Estimates for ideal, clean interfaces

Calculations on Hf<sub>3</sub>Al<sub>3</sub>C<sub>5</sub>(0001) [P6<sub>3</sub>/mmc] with a Sc<sub>2</sub>C(10-10) [P-3m1] overlayer with ML-predicted r2SCAN+rVV10 yield an interface separation energy of 2.8 J/m^2.
Calculations on UO<sub>2</sub>F<sub>2</sub>(0001) [R-3m] with a ZnS(10-10) [P6<sub>3</sub>mc] [4H polytype] overlayer with ML-predicted r2SCAN+rVV10 yield an interface separation energy of 0.2 J/m^2.
Calculations on ThP(100) [Fm-3m] with a CoAl(110) [Pm-3m] overlayer with ML-predicted r2SCAN+rVV10 yield an interface separation energy of 2.3 J/m^2.
With ML-predicted r2SCAN+rVV10, we obtain for Fm-3m ZrB12(110) on Fm-3m LiCl(100) (remark: this method failed a lab check: work of separation) an interface separation energy of 0.6 J/m^2.
Calculations on BaZrO<sub>3</sub>(100) [Pm-3m] with a ZnGa<sub>2</sub>O<sub>4</sub>(100) [Fd-3m] overlayer with ML-predicted r2SCAN+rVV10 yield an interface separation energy of 1.9 J/m^2.
Calculations on the Al(111)–OsB<sub>2</sub>(210) interface with ML-predicted r2SCAN+rVV10 (remark: this method has passed no lab check, and failed one on pairs that react) yield a work of interfacial separation per unit area of 2.6 J/m^2.
With ML-predicted r2SCAN+rVV10, we obtain for R-3c LaAlO3(10-14) on Cc Cu2SiS3(010) an interface separation energy of 1.3 J/m^2.
With ML-predicted r2SCAN+rVV10, we obtain for GeAsSe(001) [Pnna] with a MgGeN<sub>2</sub>(100) [Pna2<sub>1</sub>] overlayer an interface separation energy of 0.5 J/m^2.
With ML-predicted r2SCAN+rVV10, we obtain for Ag(100) [Fm-3m] with a Nb<sub>3</sub>B<sub>4</sub>(101) [Immm] overlayer an interface separation energy of 2.4 J/m^2.
With ML-predicted r2SCAN+rVV10, we obtain for MoSi<sub>2</sub>(101) [I4/mmm] with a TiAl(101) [P4/mmm] overlayer an interface separation energy of 3.4 J/m^2.
Calculations on Fm-3m CaO(100) on I-42d CuAlTe2(110) with ML-predicted r2SCAN+rVV10 yield an interface separation energy of 0.6 J/m^2.
Calculations on MgSb<sub>2</sub>O<sub>6</sub>(100) [P4<sub>2</sub>/mnm] with an In(110) [I4/mmm] overlayer with ML-predicted r2SCAN+rVV10 (remark: this method failed a lab check: work of separation) yield an interface separation energy of 1.3 J/m^2.
With ML-predicted r2SCAN+rVV10, we obtain for TaRu(110) [P4/mmm] with a Pd<sub>3</sub>S(111) [Cmcm] overlayer an interface separation energy of 4.3 J/m^2.
Calculations on ZrO<sub>2</sub>(001) [P4<sub>2</sub>/nmc] with a SnSe(100) [Pnma] overlayer with ML-predicted r2SCAN+rVV10 yield an interface separation energy of 0.3 J/m^2.
With ML-predicted r2SCAN+rVV10, we obtain for R32 Ni3S2(21-31) on Im-3m Ta(110) an interface separation energy of 3.5 J/m^2.
With ML-predicted r2SCAN+rVV10, we obtain for SnO<sub>2</sub>(100) [P4<sub>2</sub>/mnm] with a MgF<sub>2</sub>(100) [P4<sub>2</sub>/mnm] overlayer an interface separation energy of 0.7 J/m^2.
Calculations on Pm-3m MgAg(110) on Pnma BaBr2(001) with ML-predicted r2SCAN+rVV10 (remark: this method failed a lab check: work of separation) yield an interface separation energy of 0.4 J/m^2.
With ML-predicted r2SCAN+rVV10, we obtain for MnO<sub>2</sub>(110) [P4<sub>2</sub>/mnm] with a Mo<sub>2</sub>C(101) [Pbcn] overlayer (remark: this method failed a lab check: work of separation) an interface separation energy of 2.7 J/m^2.
Calculations on F-43m ScAuSn(100) on I4/mmm Ca4P2O(001) with ML-predicted r2SCAN+rVV10 yield an interface separation energy of 1.6 J/m^2.
Calculations on HfRu(100) [Pm-3m] with an YNi<sub>2</sub>(111) [Fd-3m] overlayer with ML-predicted r2SCAN+rVV10 yield an interface separation energy of 3.8 J/m^2.
With ML-predicted r2SCAN+rVV10, we obtain for BiGaO<sub>3</sub>(001) [Pcca] with a Tc(10-10) [P6<sub>3</sub>/mmc] overlayer (remark: this method failed a lab check: work of separation) an interface separation energy of 1.8 J/m^2.
Calculations on LuRh<sub>2</sub>(111) [Fd-3m] with a NbGa<sub>3</sub>(001) [I4/mmm] overlayer with ML-predicted r2SCAN+rVV10 yield an interface separation energy of 3.9 J/m^2.
With ML-predicted r2SCAN+rVV10, we obtain for NaH(100) [Fm-3m] with a Cu<sub>2</sub>ZnGeSe<sub>4</sub>(001) [I-42m] overlayer an interface separation energy of 0.8 J/m^2.
With ML-predicted r2SCAN+rVV10, we obtain for AlAs(110) [F-43m] with a SrTiN<sub>2</sub>(001) [P4/nmm] overlayer an interface separation energy of 0.9 J/m^2.
Calculations on Sr<sub>3</sub>As<sub>4</sub>(010) [Fdd2] with a CrB(010) [Cmcm] overlayer with ML-predicted r2SCAN+rVV10 (remark: this method failed a lab check: work of separation) yield an interface separation energy of 2.6 J/m^2.
With ML-predicted r2SCAN+rVV10, we obtain for P63/mmc RhTe(10-10) on P63mc InN(11-20) (remark: this method failed a lab check: work of separation) an interface separation energy of 0.7 J/m^2.
With ML-predicted r2SCAN+rVV10, we obtain for P4/mmm MnPt(001) on Pnma SrHfO3(010) (remark: this method failed a lab check: work of separation) an interface separation energy of 1.7 J/m^2.
Calculations on P63/mmc Cr2AlC(0001) on Pnma Cr3C(001) with ML-predicted r2SCAN+rVV10 yield an interface separation energy of 6.1 J/m^2.
Calculations on Cu<sub>2</sub>HgGeS<sub>4</sub>(103) [I-42m] with a NbIr(101) [P4/mmm] overlayer with ML-predicted r2SCAN+rVV10 (remark: this method failed a lab check: work of separation) yield an interface separation energy of 2.8 J/m^2.
With ML-predicted r2SCAN+rVV10, we obtain for Pnma Pt3Ge2(100) on Im-3m Fe(110) an interface separation energy of 3.7 J/m^2.
With ML-predicted r2SCAN+rVV10, we obtain for MgS(100) [Fm-3m] with an Ir<sub>4</sub>Si<sub>5</sub>(001) [P2<sub>1</sub>/m] overlayer (remark: this method failed a lab check: work of separation) an interface separation energy of 0.8 J/m^2.
With ML-predicted r2SCAN+rVV10, we obtain for Pm-3m LaSn3(100) on P4/nmm CaHCl(001) (remark: this method failed a lab check: work of separation) an interface separation energy of 0.3 J/m^2.